Estimates for ideal, clean interfaces

Q: What does ML-predicted r2SCAN+rVV10 give for a film of I4/mcm Cr5B3(112) on I4_1/amd Mo2N(100)?
A: The work per unit area to separate the interface into two free surfaces is 4.39 J/m2.

Q: What does ML-predicted r2SCAN+rVV10 give for a film of C2/m Ga4GeO8(201) on I-42m NiSi3P4(100)?
A: The work per unit area to separate the interface into two free surfaces is 0.92 J/m2.

Q: What does ML-predicted r2SCAN+rVV10 give for a film of P6_3/mmc AuSn(0001) on F-43m GaSb(111)B (remark: this method failed a lab check: work of separation)?
A: The work per unit area to separate the interface into two free surfaces is 1.77 J/m2.

Q: What does ML-predicted r2SCAN+rVV10 give for a film of P6_3/mmc WB2(0001) on I4_1/a CaWO4(101) (remark: this method failed a lab check: work of separation)?
A: The work per unit area to separate the interface into two free surfaces is 1.22 J/m2.

Q: What does ML-predicted r2SCAN+rVV10 give for a film of F-43m AlP(110) on C2/c LaNbO4(010)?
A: The work per unit area to separate the interface into two free surfaces is 0.97 J/m2.

Q: What does ML-predicted r2SCAN+rVV10 give for a film of P4/mmm BaNb4O6(001) on R-3m B13C2(01-15)?
A: The work per unit area to separate the interface into two free surfaces is 1.46 J/m2.

Task: estimate the ML-predicted r2SCAN+rVV10 result for a film of Fd-3m ZnAl2O4(110) on R3c BiFeO3(11-20).
Answer: work per unit area to separate the interface into two free surfaces 3.39 J/m2

Task: estimate the ML-predicted r2SCAN+rVV10 result for P4/mbm YB4(001) on Fd-3m ZnAl2S4(100) (remark: this method failed a lab check: work of separation).
Answer: work per unit area to separate the interface into two free surfaces 2.16 J/m2